{"formula": "glassy ZnO-GeO₂-In₂O₃ (29 mol% GeO₂ and 3.6 mol% In₂O₃, balance ZnO)", "xc": "ML-r2SCAN+rVV10", "remark": "a learned potential made the glass", "mean coordination of the cations": 4.38}